| Formula | Symmetry | Method | Formation energy [eV per atom] |
|---|---|---|---|
| hexagonal La2Ni9B | P6/mmm | ML-r2SCAN meta-GGA | -0.30 |